Neural-network predictions for possibly hypothetical materials (not first-principles results):

Calculations on CoZn14Mn (120) (space group Pmn21) with ML-RPBE yield a ΔE_H (RPBE) of -0.02 eV.
With ML-RPBE, we obtain for the (100) surface of AlTa2C (space group P4/nmm) a ΔE_H (RPBE) of -0.78 eV.
With ML-r2SCAN, we obtain for NiWTi2 (001) (space group P4/mmm) a r²SCAN adsorption energy of F of -2.40 eV.
With ML-r2SCAN, we obtain for Rh5Pd15ZnAl7 (010) (space group Immm) an OOH adsorption energy using the regularized-restored SCAN (r²SCAN) functional of 3.43 eV.